Calculated results with some random noise added

{"compound": "4H-CSi", "system": "vanadium at the Si position paired with antisite C on the Si sublattice", "method": "approximate HSE06", "E_bind (positive = bound) for (C(Si)–vanadium(Si))⁻ from C(Si)⁰ + vanadium(Si)⁻ [eV]": -0.08}
{"compound": "monoclinic HfO2", "system": "complex of one Al atom in place of a host Hf atom and a single In atom replacing Hf at nearest-neighbour separation", "method": "approximate HSE06", "binding energy (positive if they attract) (Fermi level at the conduction band's bottom) [eV]": -0.09}